Compound  Symmetry  System  Functional  Remark  Result
C₂PN₃Cl₄  Cmcm  -  ML-r2SCAN+rVV10  -  hole mass 6.1 mₑ
Y₂Mo₃O₁₂  Pba2  -  ML-r2SCANh  -  ΔEf -2.74 eV per atom
CaGa2Se4  Cccm  -  ML-r2SCAN and r2SCAN+rVV10  -  static dielectric constant ε0 11.4
Fr3CsNa8Hg8F28  I41/a  F vacancy  ML-DD-RSH-CAM  further charges may be stable  trap level Et − Ev (+1/0) 5.49 eV
P solute in Al at 550 K  -  -  ML-r2SCAN  -  ΔG_seg at grain boundaries -0.59 eV
amorphous Hf31H29N33Mo7 at 2.569 g/cm³  -  -  ML-r2SCAN+rVV10  a learned potential made the glass  formation energy relative to the pure elements -1.17 eV per atom
Fm-3m MgO(100) on P21/m HfS3(001)  -  -  ML-r2SCAN+rVV10  this method failed a lab check  ideal work of separation 0.36 J/m^2
Pb(001) on HfSiO4(100) (zircon structure)  -  -  ML-r2SCAN+rVV10  this method failed a lab check  ideal work of separation 0.42 J/m^2
Mg₄BeSi₁₂C₁₃  I-43m  -  ML-r2SCAN  -  compression modulus 187 GPa
Rb₇NaPb₈O₁₂  P1  (1 1 1)-oriented surface  ML-r2SCAN  -  specific surface energy 0.33 J/m^2
amorphous Sr0.6Sn0.4O1.02N0.25 on GaN  -  -  ML-r2SCAN with hybrid band edges  a learned potential made the glass; this method failed a lab check  CBO (Sr₀.₆Sn₀.₄O₁.₀₂N₀.₂₅ relative to GaN) 0.13 eV
BeCu/InAlAs₂ (001) Schottky contact  -  -  ML-r2SCAN with HSE06 band edges  this method failed a lab check  electron injection barrier 0.56 eV